Estimates for ideal, clean interfaces

Formula	Method	Work of separation W_sep [J m⁻²]
rhombohedral B6P(01-12) on a layered LiNbO2(0001) substrate	ML-r2SCAN+rVV10	0.88